Calculated results with some random noise added

Within approximate HSE06, interstitial H paired with F at a site normally held by O at nearest-neighbour distance in hafnon (HfSiO4) is found to have a binding energy of the +2 complex of -0.34 eV.

Within approximate HSE06, a vacancy of W next to interstitial H in bulk 2H-WS2 is found to have a binding energy of the complex formed via v_W(-1) + H_i(+1) → v_W–H_i(0) of 1.83 eV.